Estimates, from a fitted model

# ML-estimated formation enthalpy [eV/atom]; ML-estimated thermal conductivity [W/(cm K)]; ML-estimated Debye temperature [K]; ML-estimated Young's modulus [GPa]; ML-estimated atomic volume [Å³]
Gd0.98Eu0.01Tb0.01Al0.7Ga0.3O3, -3.52 0.0393 541 260 10.85
K4BaZrCo3F16, -3.14 0.0136 341 60 15.05
Pnma Mo7C3, -0.13 0.251 559 376 12.39
Tl6SBr4, -0.74 0.00325 100 17.6 32.8
Y8Se9 (yttrium selenide), -2.11 0.184 242 82 23.8
K9B2SbP4, -0.48 0.0117 201 20.3 32.2
KCeCl4 (potassium cerium chloride), -2.60 0.0102 211 30.3 28.6
TaC2 (tantalum carbide), -0.33 0.51 651 527 9.69
intermetallic Ca6YSn6, -0.71 0.0448 258 64 29.7
Ta2Se3O14, -1.56 0.0399 303 75 14.03
Rb2KPrBr6 (rubidium potassium praseodymium bromide), -2.12 0.0058 131 16.9 39.2
ZnTe2 (zinc telluride), -0.34 0.0152 210 58 27.6
intermetallic MgFe2, 0.02 0.212 409 131 14.15
Te2Be3S, -0.70 0.242 392 115 19.34
AlGe (aluminum germanide), -0.05 0.103 349 96 20.3
MgEr4Fe, -0.11 0.0101 205 70 25.7
intermetallic TiPtGa, -0.83 0.153 294 165 15.28
Ca3CuTe2MoO11, -2.17 0.0151 347 82 14.24
YTeI, -1.61 0.0185 157 32.1 37.7
intermetallic WSn, 0.15 0.142 302 214 19.20
Na2MgF4, -3.41 0.0494 498 78 12.02
CuH10WO9 (P-1, #2), -1.20 0.0215 372 47.6 8.85
intermetallic CoSmSn, -0.55 0.0225 276 109 21.0
Cr2O (chromium oxide), -1.09 0.109 537 229 10.61
K5Fe2Re3F30 (potassium iron rhenium fluoride), -2.50 0.0099 214 26.1 14.92
Cs2CaCl4 (cesium calcium chloride) (I4/mmm, #139), -2.56 0.0097 178 23.6 35.1
La3C (lanthanum carbide), -0.25 0.083 189 59 29.6
RbBrCl2, -1.22 0.0056 131 12.6 32.2
CsErF4 (cesium erbium fluoride), -3.96 0.0170 236 49.4 18.44
barium tetrachloroaluminate, -2.18 0.0067 184 18.8 28.6
NiH2Br2O, -0.86 0.0217 215 30.3 16.24
ScClO, -3.34 0.083 358 71 17.89